Values estimated by a neural network for materials that may not exist (not calculations)

When largely disordered Hf3Ni on amorphous HfSiO4 is calculated with ML-r2SCAN (remark: a learned potential made the glass), the work of adhesion Wad for rigid separation is 3.36 J/m2.
We ran ML-DD-RSH-CAM on a C-on-As substitution (C_As) in ordered Mg0.5Hg0.5SnAs2 (No. 82) (remark: further charges may be stable) and found that its (−/0) acceptor level above the valence band is 0.00 eV.
When amorphous HfTaScOx (Hf:Ta:Sc = 49:40:11) is calculated with ML-r²SCAN+rVV10 (remark: a learned potential made the glass), the gravimetric density is 8.32 g/cm^3.
When Ge0.90625Sn0.09375/Si0.78125Ge0.21875 on Si0.8125Ge0.1875(001) is calculated with ML-HSE06+SOC (remark: this method failed a lab check), the ΔEv (first layer relative to the second layer) is 1.03 eV.
We ran ML-HSE06 on AgAs2F12 (P-1) and found that its electronic dielectric constant is 2.26.
We ran ML-r²SCAN+rVV10 on PdTeO3 (No. 12) and found that its mh is 1.75 m0.
We ran ML-r2SCAN on MgZr5Zn4 (C2/m) and found that its formation enthalpy is -0.20 eV/atom.
When amorphous Si53Y30Al17 oxide is calculated with ML-r2SCAN (remark: a learned potential made the glass), the formation energy per atom is -3.22 eV/atom.